# Estimates from a network trained on simulations (not calculations)

crystal & symmetry & case & theory & remark & result \\
\hline
strontium (111)/hafnium silicate (100) & - & - & ML-r2SCAN+rVV10 & this method failed a lab check & W$_{sep}$ 1.0 J m⁻² \\
P41212 Ti5Si4(001) on F-43m DyNiSb(100) & - & - & ML-r2SCAN+rVV10 with HSE06 band edges & this method failed a lab check; 4f levels left out & n-type SBH 0.2 eV \\
triclinic As2 Hg1 In2 Pt3 Se13 & P$\bar{1}$, #2 & - & ML-DFT (r2SCAN) & - & high-frequency dielectric constant ε$_∞$ 11 \\
cubic Be1 Ni2 Si1(110) & Fm$\bar{3}$m, #225 & - & ML-DFT (r2SCAN) & - & O adsorption energy (r2SCAN) -0.8 eV \\
tetragonal K1 P1 S6 Tl8 & I4/m, #87 & - & ML-hybrid DFT (HSE06) & - & estimated bandgap energy 0.8 eV \\
Hf2Sc2O7 & Fd-3m & Sc on Hf's site & ML-hybrid DFT (HSE06) & further charges may be stable & trap level E$_t$ − E$_v$ (0/−1) 0.6 eV \\
rhombohedral Au3 O3 Y1 & R$\bar{3}$c, #167 & - & ML-DFT (r2SCAN) & - & CBM effective mass 0.7 m_0 \\
monoclinic Hg1 O5 Pb4 & Cm, #8 & - & ML-r2SCAN+rVV10 & - & CBM effective mass 0.6 m_0 \\
Ag2TeAs2O6 & C2/m & - & ML-DFT (r2SCAN) & - & CBM effective mass 0.5 m_0 \\
monoclinic I4 K1 Li2 Tl1 & P2$_1$/c, #14 & - & ML-r2SCAN+rVV10 & - & CBM effective mass 0.9 m_0 \\
P63/mmc ZrNi3(10-10) on P41212 TeO2(101) & - & - & ML-r2SCAN+rVV10 with HSE06 band edges & this method failed a lab check & n-type SBH 1.5 eV \\
trigonal Al1 Ca1 Mn3 O12 Ta2 & P3m1, #156 & - & ML-DFT (r2SCAN) & - & effective mass of a hole (m*$_h$) 4 m_0 \\
tetragonal In4 Sc3 Zn2 Zr3 & P4/mmm, #123 & - & ML-DFT (r2SCAN) & - & K$_0$ 89 GPa \\
orthorhombic Na2 Pt1 S4 Sn1 & Pmn2$_1$, #31 & - & ML-DFT (r2SCAN) & without LO-TO splitting & highest-frequency Γ mode without LO–TO splitting 369 cm-1 \\
orthorhombic La4 Mg7 Si6 & Cmmm, #65 & - & ML-DFT (r2SCAN) & - & K$_0$ 63 GPa \\
triclinic Al1 As1 Mn1 Se3 Zn2 & P$\bar{1}$, #2 & at 300 K & ML-DFT (r2SCAN) & - & lattice thermal conductivity without isotope scattering 7 W/(m K) \\
film of lanthanum yttrium oxide (100) on ScAl$_3$N$_4$ (010) [wurtzite (11-20)] & - & - & ML-r2SCAN+rVV10 & this method failed a lab check & W$_{sep}$ 2.0 J m⁻² \\
K$_x$Na$_{1-x}$NbO$_3$ (x = 0.5)/PbTi$_x$Ge$_{1-x}$O$_3$ (x = 0.25) heterostructure grown on KTaO$_3$(001) & - & - & an ML model of a dielectric-dependent hybrid + spin-orbit coupling & this method failed a lab check & conduction band offset E$_c$(PbTi$_{0.25}$Ge$_{0.75}$O$_3$) − E$_c$(K$_{0.5}$Na$_{0.5}$NbO$_3$) 0.4 eV \\
AgNb deposited on hafnium oxide, with 2 interfacial O atoms per nm² & - & - & ML-DFT (r2SCAN) & a learned potential made the glass; this method failed a lab check & effective metal work function 4.2 eV \\
tetragonal Pd1 Rh2 Zr1 & P4/mmm, #123 & - & ML-DFT (r2SCAN) & - & formation energy -0.8 eV/atom \\
BaMg$_2$As$_2$ (10$\bar{1}$1)/indium vanadate (011) stack & - & - & ML-r2SCAN+rVV10 with HSE06 band edges & - & valence band offset E$_v$(BaMg$_2$As$_2$) − E$_v$(InVO$_4$) 3.4 eV \\
VHfCl3 & R32 & - & ML-r2SCAN+U & - & formation energy -1.5 eV/atom \\
Mo host with Se solute at T = 600 K & - & - & ML-DFT (r2SCAN) & - & free energy of grain boundary segregation -1.5 eV \\
K$_2$MgH$_4$ (001)/hexagonal cadmium selenide (10$\bar{1}$0) stack & - & - & ML-r2SCAN+rVV10 with HSE06 band edges & - & valence band offset E$_v$(K$_2$MgH$_4$) − E$_v$(CdSe) -0.7 eV \\
rhombohedral alumina (0001)/rubidium iodide (100) stack & - & - & ML-r2SCAN+rVV10 with HSE06 band edges & - & valence band offset E$_v$(Al$_2$O$_3$) − E$_v$(RbI) -1.2 eV \\
cadmium selenide (10$\bar{1}$0) contacted by Nb$_3$Pt & - & - & ML-DFT (r2SCAN) & - & interface energy per unit area 0.7 J m⁻² \\
orthorhombic magnesium fluoride & Pbcn, #60 & oxygen incorporated on the fluorine sublattice (O$_{\mathrm{F}}$), in the growth that favours it most & ML-r2SCAN with HSE06 band edges & further charges may be stable & formation energy with the Fermi level at midgap 1.6 eV \\
orthorhombic F3 I3 N3 P3 & Cmc2$_1$, #36 & - & ML-r2SCAN+rVV10 & - & K$_0$ 11 GPa \\
tetragonal Al1 Fe3 Gd6 Ge7 In3 & P4/mbm, #127 & - & ML-DFT (r2SCAN) & - & formation energy -0.6 eV/atom \\
Zr–Sr–Si–O–N glass (23.4 at.% Zr, 19 at.% Sr, 1.8 at.% Si, 29.1 at.% O and 26.8 at.% N) & - & - & ML-r2SCAN+rVV10 & a learned potential made the glass & E-modulus 86 GPa \\
orthorhombic Al8 Fe2 Te1 & Immm, #71 & - & ML-DFT (r2SCAN) & - & shear modulus μ 54 GPa \\
rhombohedral Be2 In2 O5 & R3m, #160 & - & ML-DFT (r2SCAN) & without LO-TO splitting & highest-frequency Γ mode without LO–TO splitting 902 cm-1 \\